amorphous Sb–P–Se (20 at.% Sb, 23 at.% P and 57 at.% Se) / ML-r2SCAN+rVV10 (remark: a learned potential made the glass) / density 4.43 g/cm³
amorphous Hf–Pd–Ir (61 at.% Hf, 31 at.% Pd and 8 at.% Ir) / ML-r2SCAN (remark: a learned potential made the glass) / density 13.68 g/cm³
amorphous ZnSnAlGaOx (Zn:Sn:Al:Ga = 56:30:8:6) / ML-r2SCAN+rVV10 (remark: a learned potential made the glass) / density 5.82 g/cm³
amorphous WAlSiOx (W:Al:Si = 46:40:14) / ML-r2SCAN+rVV10 (remark: a learned potential made the glass) / density 4.43 g/cm³
amorphous Ga89As11 oxide / ML-r2SCAN+rVV10 (remark: a learned potential made the glass) / density 5.13 g/cm³
amorphous SnAlZnInOx (Sn:Al:Zn:In = 32:27:26:15) / ML-r2SCAN+rVV10 (remark: a learned potential made the glass) / density 5.64 g/cm³
amorphous ZrTaNbOx (Zr:Ta:Nb = 46:35:19) / ML-r2SCAN+rVV10 (remark: a learned potential made the glass) / density 6.17 g/cm³
amorphous AlSiMgOx (Al:Si:Mg = 56:26:18) / ML-r2SCAN+rVV10 (remark: a learned potential made the glass) / density 2.89 g/cm³
amorphous bismuth lanthanum oxide (Bi0.77La0.23O1.5) / ML-r2SCAN+rVV10 (remark: a learned potential made the glass) / density 7.69 g/cm³
amorphous aluminum tin oxide (Sn/(Al+Sn) = 0.22) / ML-r2SCAN+rVV10 (remark: a learned potential made the glass) / density 4.20 g/cm³
amorphous Ag–Ge–Te (25 at.% Ag, 17 at.% Ge and 58 at.% Te) / ML-r2SCAN+rVV10 (remark: a learned potential made the glass) / density 6.49 g/cm³
amorphous Ir–Nb–B (61 at.% Ir, 10 at.% Nb and 29 at.% B) / ML-r2SCAN (remark: a learned potential made the glass) / density 15.34 g/cm³
amorphous Si-B-O-N (cation ratio Si:B = 71:29, N/(N+O) = 0.22) / ML-r2SCAN+rVV10 (remark: a learned potential made the glass) / density 2.25 g/cm³
amorphous SnGaHfOx (Sn:Ga:Hf = 53:37:10) / ML-r2SCAN+rVV10 (remark: a learned potential made the glass) / density 6.52 g/cm³
amorphous MgSnGaOx (Mg:Sn:Ga = 42:42:16) / ML-r2SCAN+rVV10 (remark: a learned potential made the glass) / density 5.29 g/cm³
amorphous Sb–Te–Se (12 at.% Sb, 22 at.% Te and 66 at.% Se) / ML-r2SCAN+rVV10 (remark: a learned potential made the glass) / density 4.96 g/cm³
amorphous La–Zn (61 at.% La and 39 at.% Zn) / ML-r2SCAN (remark: a learned potential made the glass) / density 6.33 g/cm³
amorphous W89P7La4 oxide / ML-r2SCAN+rVV10 (remark: a learned potential made the glass) / density 5.21 g/cm³
amorphous Hf33Zr26La23Bi18 oxide / ML-r2SCAN+rVV10 (remark: a learned potential made the glass) / density 7.52 g/cm³
amorphous In-Ga-Zn-O (cation ratio In:Ga:Zn = 51:25:24) / ML-r2SCAN+rVV10 (remark: a learned potential made the glass) / density 6.24 g/cm³
amorphous Hf–Ta–Zr (40 at.% Hf, 36 at.% Ta and 24 at.% Zr) / ML-r2SCAN (remark: a learned potential made the glass) / density 12.60 g/cm³
amorphous BYZrOx (B:Y:Zr = 38:34:28) / ML-r2SCAN+rVV10 (remark: a learned potential made the glass) / density 4.44 g/cm³
amorphous tin silicon oxide (Sn0.83Si0.17O2) / ML-r2SCAN+rVV10 (remark: a learned potential made the glass) / density 5.83 g/cm³
amorphous HfBOx (Hf:B = 66:34) / ML-r2SCAN+rVV10 (remark: a learned potential made the glass) / density 7.43 g/cm³